Estimated by a model fitted to DFT

Calculations on CuZn (110) on AlN (10−10) with ML-predicted r2SCAN+rVV10 (remark: this method failed its lab check) yield an interfacial cleavage energy of 1.9 J/m². Calculations on Zr5Si3 (10-11) on a Co2FeAl (110) substrate with ML-predicted r2SCAN+rVV10 yield a work of separation (WoS) of 3.4 J/m². Calculations on Al (111) on ZnF2 (100) with ML-predicted r2SCAN+rVV10 (remark: this method has passed no lab check, and failed one on pairs that react) yield an interfacial cleavage energy of 1 J/m². With ML-predicted r2SCAN+rVV10, we obtain for V3S (110) on a SrHCl (001) substrate (remark: this method failed a lab check: work of separation) a work of separation (WoS) of 0.5 J/m². With ML-predicted r2SCAN+rVV10, we obtain for La (111) on RuSi (110) (remark: this method has passed no lab check, and failed one on pairs that react) an interfacial cleavage energy of 2.7 J/m². With ML-predicted r2SCAN+rVV10, we obtain for Bi (01-12) on a LaPt2 (110) substrate a work of separation (WoS) of 1.8 J/m². With ML-predicted r2SCAN+rVV10, we obtain for VH2 (110) on an InGaO3 (11-20) substrate (remark: this method failed a lab check: work of separation) a work of separation (WoS) of 2.4 J/m². Calculations on NiAl (110) on a ScSi (001) substrate with ML-predicted r2SCAN+rVV10 yield a work of separation (WoS) of 2.5 J/m². Calculations on VTc (110) on an YAlO3 (100) substrate with ML-predicted r2SCAN+rVV10 (remark: this method failed a lab check: work of separation) yield a work of separation (WoS) of 2.2 J/m². Calculations on Al(001) on BaO(110) (rock salt structure) with ML-predicted r2SCAN+rVV10 (remark: this method failed a lab check: a work of adhesion's change between two substrates) yield an interfacial cleavage energy of 1.4 J/m². With ML-predicted r2SCAN+rVV10, we obtain for Ru2B3 (10-12) on a LiTl (110) substrate a work of separation (WoS) of 2.5 J/m². Calculations on Mo2N (001) on an orthorhombic SrZrO3 (010) substrate with ML-predicted r2SCAN+rVV10 (remark: this method failed a lab check: work of separation) yield a work of separation (WoS) of 2.5 J/m².